Note: every value here is a machine-learned estimate of the named method's result; none was calculated or measured. Some random noise has been added.

We report the surrogate r2SCAN+rVV10 relaxed separation work for Ga(010)/rhombohedral trifluoride-type AlF3(10-10) with C at an areal density of 5.8 nm^-2 between film and substrate (remark: this method failed a lab check: a work of adhesion's change between two substrates) as 0.09 J/m2.
Estimated work of separation (relaxed separated slabs minus the joined interface, per unit area, with the impurity on its preferred side) for a film of Sn(100) on α-MoB-type MoB(110) with S at 5.4 atoms per nm² at the interface (remark: this method has passed no lab check, and failed one on pairs that react) (surrogate r2SCAN+rVV10): 0.7 J/m2.
If surrogate r2SCAN+rVV10 is used for Sb(0001) in contact with B-ended ZrB2(0001) (aluminium diboride structure) across an interface containing Cl at an areal density of 8.7 nm^-2 (remark: this method has passed no lab check, and failed one on pairs that react), the resulting separation energy per unit area (after relaxation, impurity kept on the side that minimizes the energy) is 0.44 J/m2.
Question: For Ag(001) on MoB2(10-14) (rhombohedral MoB2 structure) with F at an areal density of 8.6 nm^-2 where the two meet (remark: this method has passed no lab check, and failed one on pairs that react), what is the interfacial work of separation (both surfaces relaxed, impurity retained by the one that binds it more strongly) in surrogate r2SCAN+rVV10? Answer: 1.19 J/m².
With surrogate r2SCAN, the work of separation (relaxed, with the impurity staying on whichever surface gives the lower energy) for the Ru(0001)/NbC(001) (rock salt structure) interface with Si impurities at 1.4e15 cm⁻² (remark: not checked against measurements) is 1.8 J/m².
The surrogate r2SCAN+rVV10 data give the relaxed work of separation (cost per unit area of detaching the film, with the impurity on the more favourable face) for Pt(111) on In2O3(11-20) (corundum structure) with Cl at a coverage of 0.79 ML between them (remark: this method failed a lab check: a work of adhesion's change between two substrates) as 0.52 J/m².
Result for the Fe(110)/CuAl2-type Ni2B(101) stack with B at a coverage of 0.59 ML between the layers (remark: not checked against measurements), surrogate r2SCAN level, relaxed work of separation (cost per unit area of detaching the film, with the impurity on the more favourable face): about 3.96 J/m².
